# Approximate values from a learned model for real and hypothetical materials (not simulated directly)

We ran ML-DFT (r2SCAN) on Hf₄TiSnO₁₂ (hafnium titanium tin oxide) (P4/m, No. 83) and found that its mean lattice thermal conductivity with one isotope of each element at 300 K by the Boltzmann equation in r2SCAN is 3.8 W/(m K). We ran ML-DFT (r2SCAN) on AgPS₄Zn (I4̄, No. 82) (T = 300 K) and found that its isotopically pure lattice thermal conductivity is 1.68 W/(m K). When MgZnCd₄Te₆ (magnesium zinc cadmium telluride) (C2/m, No. 12) (temperature: 300) is calculated with ML-r²SCAN+rVV10, the mean lattice thermal conductivity with one isotope of each element at 300 K by the Boltzmann equation in r2SCAN is 1.65 W/(m K). When Ba2Cu3O4F2 (I4/mmm) (at 300 K) is calculated with ML-DFT (r2SCAN), the isotopically pure lattice thermal conductivity is 2.40 W/(m K). We ran ML-DFT (r2SCAN) on NaCuAs₂ (sodium copper arsenide) (P2₁2₁2₁, No. 19) and found that its mean lattice thermal conductivity with one isotope of each element at 300 K by the Boltzmann equation in r2SCAN is 1.29 W/(m K). When Al₅AsS₁₄Si₂Te₃Tl₈ (P1, No. 1) (T = 300 K) is calculated with ML-r²SCAN+rVV10, the isotopically pure lattice thermal conductivity is 0.34 W/(m K). When Y2CdTe4 (Fd-3m) (at 300 K) is calculated with ML-DFT (r2SCAN), the isotopically pure lattice thermal conductivity is 2.62 W/(m K). We ran ML-r²SCAN+rVV10 on In₂STe₂ (Cc, No. 9) (T = 300 K) and found that its isotopically pure lattice thermal conductivity is 1.93 W/(m K). We ran ML-r²SCAN+rVV10 on AgCu₂TaS₄ (silver copper tantalum sulfide) (Pm, No. 6) (temperature: 300) and found that its mean lattice thermal conductivity with one isotope of each element at 300 K by the Boltzmann equation in r2SCAN is 1.37 W/(m K). We ran ML-r²SCAN+rVV10 on Li₄Ba₃P₄ (lithium barium phosphide) (Immm, No. 71) and found that its mean lattice thermal conductivity with one isotope of each element at 300 K by the Boltzmann equation in r2SCAN is 1.96 W/(m K). We ran ML-r²SCAN+rVV10 on Zr₂O₅ (zirconium oxide) (Cmmm, No. 65) (T = 300 K) and found that its isotopically pure lattice thermal conductivity is 10.9 W/(m K). When KS2 (P21/c) (at 300 K) is calculated with ML-r²SCAN+rVV10, the isotopically pure lattice thermal conductivity is 0.69 W/(m K). When Mn2Zn2US5 (C2/m) (at 300 K) is calculated with ML-DFT (r2SCAN), the isotopically pure lattice thermal conductivity is 2.40 W/(m K). We ran ML-DFT (r2SCAN) on BaCd2As2 (P-3m1) and found that its mean lattice thermal conductivity with one isotope of each element at 300 K by the Boltzmann equation in r2SCAN is 3.24 W/(m K). We ran ML-DFT (r2SCAN) on Ba₃Ga₄O₉ (barium gallium oxide) (R3̄m, No. 166) (T = 300 K) and found that its isotopically pure lattice thermal conductivity is 1.47 W/(m K). When O₉Sr₃Te₂ (I4/mmm, No. 139) (T = 300 K) is calculated with ML-DFT (r2SCAN), the isotopically pure lattice thermal conductivity is 1.92 W/(m K). When La2HfO5 (Pmmn) (temperature: 300) is calculated with ML-DFT (r2SCAN), the mean lattice thermal conductivity with one isotope of each element at 300 K by the Boltzmann equation in r2SCAN is 5.4 W/(m K). When LiS₂Sb (C2/c, No. 15) (T = 300 K) is calculated with ML-DFT (r2SCAN), the isotopically pure lattice thermal conductivity is 1.19 W/(m K). When AgCdScTe₄Tl₂ (Cm, No. 8) is calculated with ML-DFT (r2SCAN), the mean lattice thermal conductivity with one isotope of each element at 300 K by the Boltzmann equation in r2SCAN is 0.319 W/(m K). When Rb₂ZrSe₃ (rubidium zirconium selenide) (Cmcm, No. 63) (temperature: 300) is calculated with ML-r²SCAN+rVV10, the mean lattice thermal conductivity with one isotope of each element at 300 K by the Boltzmann equation in r2SCAN is 0.59 W/(m K). We ran ML-DFT (r2SCAN) on Ag2GaAlS4 (I-4) and found that its mean lattice thermal conductivity with one isotope of each element at 300 K by the Boltzmann equation in r2SCAN is 0.95 W/(m K). When LaNa₁₄Se₂₃Sn₁₄Tl (P2/c, No. 13) (T = 300 K) is calculated with ML-r²SCAN+rVV10, the isotopically pure lattice thermal conductivity is 0.69 W/(m K). When Sr₃WO₆ (strontium tungsten oxide) (C2/c, No. 15) (T = 300 K) is calculated with ML-DFT (r2SCAN), the isotopically pure lattice thermal conductivity is 2.46 W/(m K). We ran ML-DFT (r2SCAN) on BaLu2S4 (Cmcm) and found that its mean lattice thermal conductivity with one isotope of each element at 300 K by the Boltzmann equation in r2SCAN is 3.6 W/(m K).